Machine-learning estimates, not calculations

1. monoclinic HfO2, substitutional P on the Hf site and Nb occupying one Hf site side by side: ML-HSE06 reaction energy gain for Nb_Hf(+1) + P_Hf(+1) → Nb_Hf–P_Hf(+2) 0.23 eV
2. α-Al2O3, Sc occupying one Al site adjacent to substitutional F on the O site: ML-HSE06 binding energy (positive if they attract) (F_O(-1) + Sc_Al(0) → F_O–Sc_Al(-1)) 1.28 eV
3. 4H-SiC, single H interstitial and Ge at a site normally held by Si side by side: ML-estimated HSE06 binding energy for all-neutral constituents 0.01 eV
4. wurtzite GaN, one Mn atom in an interstitial position adjacent to a single Lu atom replacing Ga: estimated HSE06 binding energy (positive if they attract) (Lu_Ga(0) + Mn_i(+3) → Lu_Ga–Mn_i(+3)) 0.23 eV